Surrogate-model predictions

Q: What does estimated r2SCAN+rVV10 give for P(010) [Cmce] covered by RuB2(110) [Pmmn] (remark: this method failed a lab check: work of separation)?
A: The work of separation is 1.29 J/m².

Task: estimate the estimated r2SCAN+rVV10 result for ZnO(0001)A [P6_3mc] covered by Ta4AlC3(0001) [P6_3/mmc] (remark: this method failed a lab check: work of separation).
Answer: work of separation 4.11 J/m²

Task: estimate the estimated r2SCAN+rVV10 result for I4/mmm Ba2ZnN2(001) on P42/mnm GeO2(100).
Answer: work of separation 0.97 J/m²

Task: estimate the estimated r2SCAN+rVV10 result for TiAl(101) on top of Ta-terminated Ta2N(0001) (remark: this method has passed no lab check, and failed one on pairs that react).
Answer: work of separation 4.79 J/m²

Q: What does estimated r2SCAN+rVV10 give for P6/mmm AlB2(0001) on Pm-3m CoAl(111)?
A: The work of separation is 4.56 J/m².

Task: estimate the estimated r2SCAN+rVV10 result for CeO2(111) [Fm-3m] covered by Al(111) [Fm-3m] (remark: this method failed a lab check: work of separation).
Answer: work of separation 1.72 J/m²

Q: What does estimated r2SCAN+rVV10 give for Bi2Ir2O7(111) [Fd-3m] covered by CoSi2(111) [Fm-3m]?
A: The work of separation is 3.35 J/m².

Q: What does estimated r2SCAN+rVV10 give for Pm-3m TiRe(111) on I41/a CaMoO4(112) (remark: this method failed a lab check: work of separation)?
A: The work of separation is 1.96 J/m².

Q: What does estimated r2SCAN+rVV10 give for ThSe2(101) [Pnma] covered by Zr(10-11) [P6_3/mmc] (remark: this method failed a lab check: work of separation)?
A: The work of separation is 1.88 J/m².

Q: What does estimated r2SCAN+rVV10 give for TaAs2(10-1) [C2/m] covered by La2BiO2(101) [I4/mmm]?
A: The work of separation is 1.05 J/m².

Task: estimate the estimated r2SCAN+rVV10 result for Fd-3m ZrMo2(111) on Fm-3m LiF(100) (remark: this method failed a lab check: work of separation).
Answer: work of separation 0.65 J/m²

Task: estimate the estimated r2SCAN+rVV10 result for P63mc AlN(0001)A on P-3m1 TiS2(0001).
Answer: work of separation 1.46 J/m²